* GaCdBS4 [Pbcn]: ML-r2SCAN shifted to the HSE06 gap ideal PCE at 0.5 μm absorber thickness (direct transitions only) 0.5 %
* FeLu3Ge2 [Pnma]: ML-r²SCAN C33 140 GPa